{"formula": "Ca2LaBe3Zn4P12N3", "sg": "P63/mmc", "xc": "ML-r2SCAN meta-GGA", "predicted electronic band gap [eV]": 0.5}
{"formula": "MoMnAs2", "sg": "P6_3/mmc", "xc": "ML-r2SCAN meta-GGA", "predicted electronic band gap [eV]": 0.0}
{"formula": "Te22Se78 glass", "xc": "ML-r2SCAN+D3", "remark": "a learned potential made the glass", "formation energy [eV per atom]": 0.1}
{"formula": "a-GeO2/4H-SiC stack", "xc": "ML-r2SCAN with hybrid band edges", "remark": "a learned potential made the glass; this method failed a lab check", "conduction-edge offset (insulator relative to the semiconductor) [eV]": 0.1}